Output of a DFT surrogate for known or invented materials (not simulated directly):

Crystal & Symmetry & Theory & Result \\
\hline
triclinic Ca15 Eu5 In8 Ir12 & No. 2 & ML-r2SCAN meta-GGA & reflectance (λ = 633 nm) 50.9 % \\
tetragonal Ag2 Sc1 Zr1 & No. 141 & ML-r2SCAN meta-GGA & plasmonic FOM (−Re ε/Im ε) at 633 nm 0.25 \\
BaSn4 & Imma & ML-r2SCAN meta-GGA & D_calc 6.56 g/cm³ \\
tetragonal Cl7 Cs2 Li1 Mg2 & No. 139 & ML-r2SCAN+rVV10 & cohesive energy of the solid 3.58 eV atom⁻¹ \\